Crystal, Space group, Functional, Electronic permittivity
SrTiSi4O10, C2/c, ML-HSE, 2.8